# Output of a DFT surrogate for real and hypothetical materials

1L-WSSe (Se side down) in contact with TiN (100); ML-r2SCAN+rVV10; unrelaxed interfacial cleavage energy 0.6 J m-2
monolayer WSi2N4 on NiSi2(110); ML-r2SCAN+rVV10; unrelaxed interfacial cleavage energy 0.3 J m-2
monolayer ZrS3 on Ag(111); ML-r2SCAN+rVV10; unrelaxed interfacial cleavage energy 0.7 J m-2
monolayer MoS2 on NbS2; ML-r2SCAN+rVV10; unrelaxed interfacial cleavage energy 0.3 J m-2
1L-SnO in contact with graphite; ML-r2SCAN+rVV10; unrelaxed interfacial cleavage energy 0.2 J m-2
monolayer Sb2Te3 on Pd(111); ML-r2SCAN+rVV10; unrelaxed interfacial cleavage energy 1.9 J m-2
monolayer MoSe2 on Mo(110); ML-r2SCAN+rVV10; unrelaxed interfacial cleavage energy 1.6 J m-2
1L-SnS$_{2}$ in contact with NbC (100); ML-r2SCAN+rVV10; unrelaxed interfacial cleavage energy 1.1 J m-2
1L-WSe$_{2}$ in contact with Cr (110); ML-r2SCAN+rVV10; unrelaxed interfacial cleavage energy 1.4 J m-2
1L-PdSe$_{2}$ in contact with MoSi$_{2}$ (110); ML-r2SCAN+rVV10; unrelaxed interfacial cleavage energy 2.1 J m-2
1L-phosphorene in contact with NbSe$_{2}$; ML-r2SCAN+rVV10; unrelaxed interfacial cleavage energy 0.3 J m-2
1L-ZrS$_{2}$ in contact with Cd (10$\bar{1}$0); ML-r2SCAN+rVV10; unrelaxed interfacial cleavage energy 0.5 J m-2